Surrogate-model predictions

{"compound": "Au (110) deposited on ScGe (001)", "method": "surrogate r²SCAN+rVV10", "work of separation [J/m²]": 2.47}
{"compound": "TbN (100) deposited on ScAlO3 (100)", "method": "surrogate r²SCAN+rVV10", "work of separation [J/m²]": 1.47}
{"compound": "NbB2 (0001) deposited on InP (111)B", "method": "surrogate r²SCAN+rVV10", "remark": "this method failed a lab check: work of separation", "work of separation [J/m²]": 3.64}
{"compound": "CuZn (110) in contact with shcherbinaite-type V2O5 (001)", "method": "surrogate r²SCAN+rVV10", "remark": "this method failed a lab check: a work of adhesion's change between two substrates", "work of separation [J/m²]": 1.12}